Compound & Space group & Method & Mean interband ε2 from 800 to 2500 nm \\
\hline
Cs3Ag9N5 & #63 & ML-r²SCAN & 4.4 \\
Mg3Pd3Hf & #166 & ML-r²SCAN & 40.5 \\
Mg3Ga3Mo & #12 & ML-r²SCAN & 35.5 \\
CrVSi & P63/mmc & ML-r²SCAN & 37.8 \\
MgLa3Rh & #221 & ML-r²SCAN & 35.8 \\
MgAg2 & #63 & ML-r²SCAN & 23.6 \\
Ru5Mo3 & #123 & ML-r²SCAN & 67.1 \\
RuRh3Al4 & #123 & ML-r²SCAN & 21.4 \\